Learned estimates of DFT results (not simulated directly).

formula; space group; method; result
MgGa4P4Te; R3m; ML-DD-r2SCANH with spin-orbit coupling; excess of the smallest direct bandgap over the fundamental bandgap at the DD-r2SCANH level 0.207 eV
Ti3Al2VSn4Au4; P2_1/c; ML-r²SCAN; single-crystal elastic constant C13 73 GPa
film of BaAl2O4(0001) [P6_322] on Mo(100) [Im-3m]; -; ML-r2SCAN+rVV10; minimum interfacial distance 2.09 Å
Ho2GaSi7As6C4N; P-1; ML-r²SCAN; bulk modulus divided by modulus of rigidity 1.44
Sc5CuIn4; P4/mmm; ML-r²SCAN; ρλ 18.2 ×10⁻¹⁶ Ω m²
Y6SiSe2Bi3; C2/m; ML-r²SCAN; worst-axis ρ0λ 39.0 ×10⁻¹⁶ Ω m²
CuMgVO4; Imma; ML-r²SCAN; κ_min 1.64 W m-1 K-1
Si2BiP6C; P63mc; ML-r²SCAN; Young modulus 67 GPa